Machine-learning estimates, not calculations

Calculations on P213 RhSi(110) on Pm-3m ErMg(110) with ML-estimated r²SCAN+rVV10 yield a work of separation of 3.2 J m-2.
With ML-estimated r²SCAN+rVV10, we obtain for trigonal Ti2O(10-10)/trigonal Ba5Nb4O15(0001) (remark: this method failed a lab check: work of separation) a work of separation of 2.3 J m-2.
With ML-estimated r²SCAN+rVV10, we obtain for W(110) (Im-3m)/tetragonal Ga2AsP(001) [zincblende (100)] (remark: this method failed a lab check: work of separation) a work of separation of 2.8 J m-2.
With ML-estimated r²SCAN+rVV10, we obtain for hexagonal AuSn(10-11)/cubic SrTl(110) a work of separation of 1.7 J m-2.